Estimated by a model fitted to DFT

## tetragonal TiSb2 (110)/fcc Ni (110)
estimated r2SCAN+rVV10 results
interfacial work of separation: 3.06 J m-2

## hexagonal NiSb (10-10)/rhombohedral RbLaO2 (10-14)
estimated r2SCAN+rVV10 results
remark: this method failed a lab check: work of separation
interfacial work of separation: 0.66 J m-2

## rhombohedral NaYS2 (10-14)/orthorhombic Ag2SO4 (011)
estimated r2SCAN+rVV10 results
interfacial work of separation: 1.05 J m-2

## P63/mmc Ta2GaC(0001) on P63/mmc MoTe2(0001)
estimated r2SCAN+rVV10 results
remark: this method failed a lab check: work of separation
interfacial work of separation: 1.68 J m-2

## body-centered tetragonal In (001)/tetragonal SrHBr (001)
estimated r2SCAN+rVV10 results
remark: this method failed a lab check: work of separation
interfacial work of separation: 0.25 J m-2

## cubic AlAs (110)/rhombohedral RbSmSe2 (10-11)
estimated r2SCAN+rVV10 results
interfacial work of separation: 0.33 J m-2

## chalcopyrite AgAlTe2 (101)/half-Heusler TmNiSb (110)
estimated r2SCAN+rVV10 results
interfacial work of separation: 1.26 J m-2

## bcc Mo (110)/tetragonal K2PdCl4 (100)
estimated r2SCAN+rVV10 results
remark: this method failed a lab check: work of separation
interfacial work of separation: 0.98 J m-2